However they are worded, all statements below give machine-learned estimates of the named method's results, not calculations or measurements. Some random noise has been added.

For a layer of Rh(001) on a substrate of HfO$_{2}$($\bar{1}$11) (baddeleyite structure) with oxygen at a dose of 6.9e14 cm^-2 sandwiched between them (remark: this method failed a lab check: a work of adhesion's change between two substrates), the interfacial work of separation (both surfaces relaxed, impurity retained by the one that binds it more strongly) expected from ML-estimated r²SCAN+rVV10 is about 1.53 J/m^2.
The entry for a defect pair of Sb substituting for As and Zr in an interstitial position (Sb_As–Zr_i) in zinc-blende AlAs records the ML-estimated hybrid DFT (HSE06) binding energy (positive if they attract) (between neutral defects) as 0.6 eV.
With exchange and correlation described by ML-estimated hybrid DFT (HSE06), the complex binding energy (isolated defects minus complex) for neutral defects for Cl on Si's site next to interstitial H in diamond cubic Si (Fd-3m) is 2.4 eV.
Our ML-estimated hybrid DFT (HSE06) estimate of the overall cluster binding energy (all species neutral, positive when more stable than the fully separated parts) for the dopant-decorated vacancy GeBiV in diamond cubic Si (Fd-3m) is 2.64 eV.
For the E_bind (neutral defects, positive = bound) for interstitial O next to an interstitial Ni atom in ferroelectric orthorhombic HfO2, the ML-estimated hybrid DFT (HSE06) value is about 2.37 eV.
Question: For a complex of carbon at an interstitial site and magnesium at the germanium position (C(i)–Mg(Ge)) in zinc blende SiGe (an ordered alloy), what is the E_bind (energy released on pairing) for neutral pair from neutral constituents in ML-estimated hybrid DFT (HSE06)? Answer: 2.3 eV.
ML-estimated hybrid DFT (HSE06) | an added hafnium atom on top of the layer immediately neighbouring one hafnium atom in place of a host W atom in ML WSe$_{2}$ (remark: all defects neutral) | binding energy | 1.6 eV
Density functional theory with ML-estimated DFT (r2SCAN) puts the work of separation (relaxed separated slabs minus the joined interface, per unit area, with the impurity on its preferred side) for a layer of Sb(0001) on a substrate of TiO$_{2}$(110) (rutile structure) with zirconium at 12.5 atoms per nm² sandwiched between them (remark: not checked against measurements) at about 2.23 J/m^2.
The bulk-to-interface transfer energy (dopant energy at the best interface site minus that in the semiconductor) for an interface between HfNi$_{2}$Si$_{2}$ and Si(100) containing the titanium interstitial (remark: an idealized interface), according to ML-estimated DFT (r2SCAN), is -2.6 eV.
For the amorphous Tm$_{0.7}$Al$_{0.3}$O$_{0.91}$N$_{0.39}$/SiGe$_{3}$(001) heterointerface hosting a single copper interstitial (remark: an idealized interface; a learned potential made the glass), the segregation energy expected from ML-estimated DFT (r2SCAN) is about -1.9 eV.
Evaluating the binding energy of the complex (isolated defects minus complex) for neutral defects for Ce-site Li neighboring a C interstitial in ceria (CeO2) (Fm-3m) with ML-estimated hybrid DFT (HSE06) gives about 2.88 eV.
System: the O-Sc pair (O_Si–Sc_Si) in zinc-blende Si0.5Ge0.5 (an ordered alloy); functional: ML-estimated hybrid DFT (HSE06); binding energy Eb for neutral pair from neutral constituents (positive means attraction): 1.7 eV.
The ML-estimated hybrid DFT (HSE06) functional places the pairing energy for neutral defects (energy cost of separating the pair) for a S-for-O substitution next to a Nb-for-Ga substitution in beta-Ga2O3 (C2/m, monoclinic) at -1.16 eV.
Based on ML-estimated r²SCAN+rVV10, the relaxed work of separation (impurity left on the energetically preferred surface) for the W(110)-on-B-ended ScB$_{2}$(11$\bar{2}$1) (aluminium diboride type) interface carrying carbon impurities at 2.4e14 cm⁻² (remark: this method has passed no lab check, and failed one on pairs that react) is estimated at 4.9 J/m^2.
Checked the ML-estimated hybrid DFT (HSE06) binding energy (positive if they attract) (between neutral defects) for Be on Al's site next to interstitial Na in wurtzite AlN (P63mc) and got about 5.3 eV.
ML-estimated hybrid DFT (HSE06) puts the binding energy (positive if they attract) (between neutral defects) for a Pd$_{i}$-S$_{O}$ pair in A-lanthana at 0.5 eV.
The short answer is that the ML-estimated hybrid DFT (HSE06) binding energy of the added interstitial for an interstitial titanium atom attached to the vacancy-centred BiV cluster in diamond cubic elemental silicon (Fd-3m) (remark: all defects neutral) is 2.57 eV.
